# ML estimates for materials that may not exist (not first-principles results)

single-layer PbI2 supported on Ti2CCl2 was studied in ML-r2SCAN+rVV10, where its unrelaxed W_sep equals 0.2 J m-2. Within ML-r2SCAN, W7V5 (C2/m) is found to have a predicted E_g of 0.0 eV. Within ML-r2SCAN+U, with HSE06's ε∞, CuN4O10 (P2_1/m) is found to have a low-frequency dielectric constant of 4.9. SrSe(100) (Fm-3m) on a Cs2O(0001) (R-3m) substrate was studied in ML-r2SCAN+rVV10 (remark: this method failed a lab check), where its W_sep equals 0.2 J m-2.